# Machine-learning estimates for real and hypothetical materials (not simulated directly)

| Compound | Space group | Method | Maximum longitudinal piezoelectric strain constant [pC/N] |
|---|---|---|---|
| Mg₅OS₄ | I4 | ML-r²SCAN+rVV10 and r²SCAN | 5 |
| La₃Y₄Lu₁₃Ti₃O₃₆ | C2 | ML-r²SCAN and HSE06 | 2 |
| La₃Lu₁₃O₂₄ | C2 | ML-r²SCAN and HSE06 | 1 |
| Mg2SiB2O7 | P-421m | ML-r2SCAN | 1 |
| Ca3La3(BO3)5 | P63mc | ML-r2SCAN | 1 |
| Ca₂TiB₂O₇ | P4̄2₁m | ML-r2SCAN | 1 |
| Cu₂ZrF₈ | I222 | ML-r²SCAN and HSE06 | 0 |
| ZnPtFe4O8 | R3m | ML-r²SCAN+U and HSE06 | 2 |
| Zn2MnO4 | P4122 | ML-r²SCAN+U and HSE06 | 0 |
| Sr₃Gd₄O₉ | R3 | ML-r²SCAN and HSE06 | 5 |
| Sc₂HfNbO₆ | R3 | ML-r²SCAN+U and HSE06 | 4 |
| Nd3BeCrS7 | P63 | ML-r²SCAN+rVV10 and r²SCAN | 14 |
| LiDyTi₂O₆ | Pmc2₁ | ML-r2SCAN | 32 |
| Sr₂V₃O₉ | P2₁ | ML-PBEsol+U | 5 |
| BeHgGe₂P₄ | I4̄ | ML-r2SCAN | 1 |
| K₃Ge₃Sb₂As₃O₆ | Pca2₁ | ML-r2SCAN | 3 |
| In3AlP4 | P-43m | ML-r2SCAN | 0 |
| Gd₃CuAlS₇ | P6₃ | ML-r²SCAN and HSE06 | 16 |
| Ca₄OF₆ | P2₁2₁2₁ | ML-r2SCAN | 1 |
| ScIn₅Al₆O₁₈ | Cm | ML-r2SCAN | 3 |
| CuBC₄Si₄ | P4̄3m | ML-r2SCAN | 1 |
| BaAgAsSnSe₄ | C2 | ML-r²SCAN+rVV10 and r²SCAN | 24 |
| LaMnIrO6 | P312 | ML-r²SCAN+U and HSE06 | 3 |
| Ca5OS4 | I4 | ML-r²SCAN+rVV10 and r²SCAN | 4 |
| SrGa2As2O7 | Pca21 | ML-r2SCAN | 3 |
| Pb₂NbO₂(SeO₃)₂Br | P2₁ | ML-r2SCAN | 11 |
| CdMoTeO₆ | P4̄2₁m | ML-r²SCAN+rVV10 and r²SCAN | 11 |
| Na₂CdSiTe₃Se | Cm | ML-r²SCAN+rVV10 and r²SCAN | 24 |
| Sr₂CaBi₂ | Cmc2₁ | ML-r²SCAN+rVV10 and r²SCAN | 21 |
| GaScTeO₆ | P4₂nm | ML-r2SCAN | 1 |
| PbSnO4 | I-4m2 | ML-r2SCAN | 3 |
| CaP₂N₄ | Cc | ML-r2SCAN | 21 |